Predictions of a model fitted to DFT for materials that may not exist (not simulated directly)

Formula & Functional & Remark & Work of separation (WoS) [J/m²] \\
\hline
Pnma ScAlO3(110)/I-42d ZnCN2(110) junction & ML-r²SCAN+rVV10 & this method failed a lab check & 1.18 \\
Pm-3m BaZrO3(100)/P4mm BaTiO3(110) junction & ML-r²SCAN+rVV10 & this method failed a lab check & 1.48 \\
Fm-3m Ag(100)/I4/mcm TlInSe2(110) junction & ML-r²SCAN+rVV10 & this method failed a lab check & 0.61 \\
Pnma NiSi(001)/Ia-3 In2O3(100) junction & ML-r²SCAN+rVV10 & this method failed a lab check & 2.55 \\
P63mc CdSe(11-20) on F-43m SiC(110) & ML-r²SCAN+rVV10 & this method failed a lab check & 1.26 \\
I41/a SrZnF4(001) on R-3m RbNdO2(10-14) & ML-r²SCAN+rVV10 & this method failed a lab check & 0.82 \\
P3221 SiO2(10-10) on P42/mnm TaO2(100) & ML-r²SCAN+rVV10 & this method failed a lab check & 3.29 \\
P42/mnm SnO2(110)/R-3 MgPSe3(0001) junction & ML-r²SCAN+rVV10 & this method failed a lab check & 0.31 \\
I4/mmm In(101)/I-42d CdSnAs2(100) junction & ML-r²SCAN+rVV10 & this method failed a lab check & 0.91 \\
P63/mmc Mg(10-10)/I-42d CuInS2(101) junction & ML-r²SCAN+rVV10 & this method failed a lab check & 1.33 \\
P63/mmc Li3P(0001)/Im-3m Cs(110) junction & ML-r²SCAN+rVV10 & this method failed a lab check & 0.42 \\
Im-3m Na(111) on R-3m Ti5Al2C3(0001) & ML-r²SCAN+rVV10 & this method failed a lab check & 1.37 \\
P213 CoSi(110) on Fm-3m SrO(100) & ML-r²SCAN+rVV10 & this method failed a lab check & 1.07 \\
Fd-3m Lu2Sn2O7(110)/Pm-3n Nb3Au(110) junction & ML-r²SCAN+rVV10 & this method failed a lab check & 3.31 \\
Fm-3m PbS(100) on Pnma LaGaO3(110) & ML-r²SCAN+rVV10 & this method failed a lab check & 0.69 \\
P63/mmc Tb(0001) on R3m MoS2(0001) & ML-r²SCAN+rVV10 & this method failed a lab check & 1.78 \\